Approximate values: calculated results with some random noise added.

For the valence band offset (In0.5Al0.5As less In0.5Ga0.5As) of the junction between the In0.5Al0.5As layer and the underlying (001)-oriented In0.5Ga0.5As, approximate DFT-HSE06 yields about -0.36 eV.
Going by approximate DFT-r2SCAN, the binding energy (positive if they attract) (Ti_Ga(+1) + Zn_Ga(0) → Ti_Ga–Zn_Ga(+1)) for the titanium–zinc complex (Ti(Ga)–Zn(Ga)) in beta-Ga2O3 (C2/m, monoclinic) should be about -0.1 eV.
Question: For a film of silver tetrafluoroaurate (110) (I4/mcm) on magnesium silicon arsenide (110) (I-42d), what is the valence offset (film less substrate) in approximate r2SCAN+rVV10 with HSE06 band edges? Answer: about -1.57 eV.
For a system consisting of In substituting for Si in plane 3 (site 1, 4 Si neighbors) at the a-Ti0.50Si0.50/Si interface, sample 7, the approximate r2SCAN (VASP, relaxed) segregation energy from the bulk is -0.64 eV.
The approximate DFT-HSE06 functional places the binding energy (positive if they attract) (between neutral defects) for the hafnium–tin complex (Hf(In)–Sn(In)) in cubic In2O3 at about -0.2 eV.
Checked the approximate DFT-r2SCAN transition level above valence band (+3/+2) for copper at an interstitial site (Cu(i)) in alpha-Al2O3 (R-3c, rhombohedral) and got 0.2 eV.
According to approximate r2SCAN+rVV10 with HSE06 band edges, the hole barrier from the lower sheet into the upper for the 2D heterostructure WTeSe/MoTeSe (remark: this method failed a lab check: barrier for holes) equals about -0.6 eV.
What does approximate DFT-r2SCAN give for the upper bound on the migration barrier (in all three dimensions) of migration of the Sn(Al)–Va(Al) pair in corundum Al2O3 (R-3c, rhombohedral, q=-2) (remark: 1 of the search's elastic bands or relaxations gave no result, which could hide a lower path)? 2.78 eV.
For Ga(i) migration in wurtzite BeO (P6_3mc, hexagonal, q=+3), the approximate DFT-r2SCAN migration barrier (within the (0 0 1) plane) is 2.11 eV.
In the approximate DFT-r2SCAN description of migration of the Cr(Ru)–Va(Ru) pair in hcp Ru (P6_3/mmc, hexagonal), the vacancy formation energy is about 3.04 eV.
Next is the aluminum phosphide (001)–molybdenum disilicide interface (remark: this method failed a lab check: a barrier's change between two contacts on one III–V crystal; this method failed a lab check: a barrier's change between two nitrides or other such compounds on Si or Ge), where approximate r2SCAN with HSE06 band edges puts the hole barrier at about 1.38 eV.
For a system consisting of Pd(i) migration in θ-Al2O3 (C2/m, monoclinic, q=0), the approximate DFT-HSE06 migration barrier (along [0 1 0]) is about 0.05 eV.
When P on Si's site next to P on Si's site in beta-Si3N4 (P63/m) is treated with approximate DFT-HSE06, the metastable transition level below conduction band (+2/+1) is about 2.34 eV.
The table lists the approximate r2SCAN (Ansatz, on a learned potential's structure, mesh ang: 45) segregation energy per defect for the C-doped Ru (10-12) GB (model 2, dopants at interstitial site 3 and the open substitutional site) as 0.1 eV.
